{"formula": "tetragonal ScMnNiP2", "sg": "I-4m2, No. 119", "xc": "ML-r2SCAN", "interband ε2 (0.5 eV)": 47}
{"formula": "monoclinic Cs3K2RbH6", "sg": "C2/m, No. 12", "xc": "ML-r2SCAN+rVV10", "Young's modulus [GPa]": 20.6}